Compound  Functional  Remark  Result
InxGa1−xSb (x = 0.0625)–AlxGa1−xSb (x = 0.6875) heterointerface on AlAs0.0625Sb0.9375(001)  ML-HSE06 with spin–orbit coupling  this method failed a lab check  valence band discontinuity ΔEv (positive if higher in In0.0625Ga0.9375Sb) 0.33 eV
InxAl1−xP (x = 0.8125)–InxGa1−xP (x = 0.4375) heterointerface on Al0.0625Ga0.9375As(001)  ML-HSE06 with spin–orbit coupling  this method failed a lab check  valence band discontinuity ΔEv (positive if higher in In0.8125Al0.1875P) 0.01 eV
InxAl1−xAs (x = 0.4375)–InxAl1−xAs (x = 0.375) heterointerface on InP(001)  ML-HSE06 with spin–orbit coupling  this method failed a lab check  valence band discontinuity ΔEv (positive if higher in In0.4375Al0.5625As) -0.01 eV
In0.875Ga0.125As/InAs0.4375P0.5625 on Ge(110)  ML-HSE06 with spin–orbit coupling  this method failed a lab check  valence band discontinuity ΔEv (positive if higher in In0.875Ga0.125As) 0.29 eV
Ge/In0.1875Al0.8125As on Al0.25Ga0.75As(001)  ML-HSE06 with spin–orbit coupling  this method failed a lab check  valence band discontinuity ΔEv (positive if higher in Ge) 1.00 eV
InxAl1−xAs (x = 0.125)–GaAs1−xPx (x = 0.3125) heterointerface on InP(001)  ML-HSE06 with spin–orbit coupling  this method failed a lab check  valence band discontinuity ΔEv (positive if higher in In0.125Al0.875As) -0.48 eV
Al0.6875Ga0.3125As0.5625Sb0.4375–In0.375Al0.5625Ga0.0625As heterointerface on In0.375Al0.625As(001)  ML-HSE06 with spin–orbit coupling  this method failed a lab check  valence band discontinuity ΔEv (positive if higher in Al0.6875Ga0.3125As0.5625Sb0.4375) 0.41 eV
AlxGa1−xSb (x = 0.125)–Hg0.375Cd0.625S0.625Te0.375 heterointerface on GaSb(001)  ML-HSE06 with spin–orbit coupling  this method failed a lab check  valence band discontinuity ΔEv (positive if higher in Al0.125Ga0.875Sb) 0.83 eV
InAs/MgS0.625Te0.375 on InP(001)  ML-HSE06 with spin–orbit coupling  this method failed a lab check  valence band discontinuity ΔEv (positive if higher in InAs) 1.02 eV
In0.8125Ga0.1875As0.6875P0.3125–Hg0.125Zn0.25Cd0.3125Mg0.3125Se heterointerface on InP(001)  ML-HSE06 with spin–orbit coupling  this method failed a lab check  valence band discontinuity ΔEv (positive if higher in In0.8125Ga0.1875As0.6875P0.3125) 0.84 eV
InxGa1−xAs (x = 0.5)–In0.3125Al0.6875As0.8125P0.1875 heterointerface on GaAs(001)  ML-HSE06 with spin–orbit coupling  this method failed a lab check  valence band discontinuity ΔEv (positive if higher in In0.5Ga0.5As) 0.51 eV
ZnxCd1−xSe (x = 0.6875)–Si1−xGex (x = 0.90625) heterointerface on Ge(001)  ML-HSE06 with spin–orbit coupling  this method failed a lab check  valence band discontinuity ΔEv (positive if higher in Zn0.6875Cd0.3125Se) -1.30 eV
Al0.5Ga0.5As0.5Sb0.5–In0.25Al0.75As0.75Sb0.25 heterointerface on In0.5Ga0.5As(001)  ML-HSE06 with spin–orbit coupling  this method failed a lab check  valence band discontinuity ΔEv (positive if higher in Al0.5Ga0.5As0.5Sb0.5) 0.26 eV
InxGa1−xAs (x = 0.4375)–AlxGa1−xSb (x = 0.8125) heterointerface on GaAs0.4375Sb0.5625(110)  ML-HSE06 with spin–orbit coupling  this method failed a lab check  valence band discontinuity ΔEv (positive if higher in In0.4375Ga0.5625As) -0.53 eV
InAs1−xPx (x = 0.625)–InxAl1−xAs (x = 0.6875) heterointerface on InP(001)  ML-HSE06 with spin–orbit coupling  this method failed a lab check  valence band discontinuity ΔEv (positive if higher in InAs0.375P0.625) -0.09 eV
In0.125Ga0.875As0.1875P0.8125–Al0.6875Ga0.3125As0.25P0.75 heterointerface on GaAs(001)  ML-HSE06 with spin–orbit coupling  this method failed a lab check  valence band discontinuity ΔEv (positive if higher in In0.125Ga0.875As0.1875P0.8125) 0.34 eV
InAs1−xPx (x = 0.25)–indium arsenide heterointerface on In0.75Al0.25As(001)  ML-HSE06 with spin–orbit coupling  this method failed a lab check  valence band discontinuity ΔEv (positive if higher in InAs0.75P0.25) -0.12 eV
AlAs1−xSbx (x = 0.625)–In0.8125Al0.1875As0.375P0.625 heterointerface on InP(001)  ML-HSE06 with spin–orbit coupling  this method failed a lab check  valence band discontinuity ΔEv (positive if higher in AlAs0.375Sb0.625) 0.49 eV
InxGa1−xP (x = 0.8125)–InxGa1−xAs (x = 0.5625) heterointerface on In0.25Al0.75As(001)  ML-HSE06 with spin–orbit coupling  this method failed a lab check  valence band discontinuity ΔEv (positive if higher in In0.8125Ga0.1875P) -0.53 eV
In0.125Ga0.875As0.1875Sb0.8125–InxGa1−xSb (x = 0.0625) heterointerface on Si(001)  ML-HSE06 with spin–orbit coupling  this method failed a lab check  valence band discontinuity ΔEv (positive if higher in In0.125Ga0.875As0.1875Sb0.8125) -0.12 eV
In0.375Ga0.625As0.8125Sb0.1875–GaAs1−xPx (x = 0.5625) heterointerface on GaP(001)  ML-HSE06 with spin–orbit coupling  this method failed a lab check  valence band discontinuity ΔEv (positive if higher in In0.375Ga0.625As0.8125Sb0.1875) 0.84 eV
ZnS1−xTex (x = 0.5625)–Hg0.1875Cd0.125Mg0.6875Se heterointerface on GaSb(110)  ML-HSE06 with spin–orbit coupling  this method failed a lab check  valence band discontinuity ΔEv (positive if higher in ZnS0.4375Te0.5625) 0.94 eV
InxAl1−xP (x = 0.125)–In0.0625Al0.3125Ga0.625P heterointerface on GaAs0.125P0.875(110)  ML-HSE06 with spin–orbit coupling  this method failed a lab check  valence band discontinuity ΔEv (positive if higher in In0.125Al0.875P) -0.26 eV
InxAl1−xP (x = 0.125)–germanium heterointerface on GaAs(001)  ML-HSE06 with spin–orbit coupling  this method failed a lab check  valence band discontinuity ΔEv (positive if higher in In0.125Al0.875P) -1.47 eV
InAs1−xPx (x = 0.3125)–In0.1875Al0.8125As0.75Sb0.25 heterointerface on InP(001)  ML-HSE06 with spin–orbit coupling  this method failed a lab check  valence band discontinuity ΔEv (positive if higher in InAs0.6875P0.3125) 0.09 eV
In0.375Al0.375Ga0.25N–InxAl1−xN (x = 0.1875) heterointerface on Al0.625Ga0.375N(0001)  ML-HSE06 with spin–orbit coupling  this method failed a lab check  valence band discontinuity ΔEv (positive if higher in In0.375Al0.375Ga0.25N) 0.50 eV
InxAl1−xP (x = 0.375)–GaAs1−xSbx (x = 0.375) heterointerface on GaAs0.625Sb0.375(001)  ML-HSE06 with spin–orbit coupling  this method failed a lab check  valence band discontinuity ΔEv (positive if higher in In0.375Al0.625P) -0.99 eV
Si1−xGex (x = 0.6875)–Si1−xGex (x = 0.375) heterointerface on Ge(110)  ML-HSE06 with spin–orbit coupling  this method failed a lab check  valence band discontinuity ΔEv (positive if higher in Si0.3125Ge0.6875) 0.18 eV
In0.75Al0.25P0.9375Sb0.0625–Ga0.125Al0.875As0.6875P0.3125 heterointerface on InAs(001)  ML-HSE06 with spin–orbit coupling  this method failed a lab check  valence band discontinuity ΔEv (positive if higher in In0.75Al0.25P0.9375Sb0.0625) -0.02 eV
InxGa1−xAs (x = 0.6875)–AlxGa1−xSb (x = 0.1875) heterointerface on In0.75Al0.25As(001)  ML-HSE06 with spin–orbit coupling  this method failed a lab check  valence band discontinuity ΔEv (positive if higher in In0.6875Ga0.3125As) -0.63 eV
aluminum arsenide–Si1−xGex (x = 0.75) heterointerface on Si0.5Ge0.5(001)  ML-HSE06 with spin–orbit coupling  this method failed a lab check  valence band discontinuity ΔEv (positive if higher in AlAs) -0.96 eV
gallium antimonide–In0.625Al0.375As0.8125Sb0.1875 heterointerface on InAs(001)  ML-HSE06 with spin–orbit coupling  this method failed a lab check  valence band discontinuity ΔEv (positive if higher in GaSb) 0.57 eV